Machine-learning estimates, not calculations

bulk 2H-WS$_{2}$, diffusion of interstitial Si, q=0 by ML-estimated r2SCAN => migration barrier 0.96 eV
InGaAs2 in P-4m2, Ru migration by the interstitial mechanism, ordered zinc-blende, charge +2 by surrogate HSE06 => migration barrier 0.97 eV
bromellite (BeO), $\mathrm{V_{O}}$–$\mathrm{Cl_{O}}$ complex by ML-estimated HSE06 (remark: shallow levels aren't counted) => (0/-1) acceptor level above the valence band 7.21 eV
wurtzite GaN in P63mc, Ca on Ga's site next to interstitial Cr by ML-HSE06 => binding energy (energy released on pairing) for $\mathrm{Ca_{Ga}}^{-1}$ + $\mathrm{Cr_{i}}^{+2}$ -> ($\mathrm{Ca_{Ga}}$-$\mathrm{Cr_{i}}$)$^{+1}$ 1.5 eV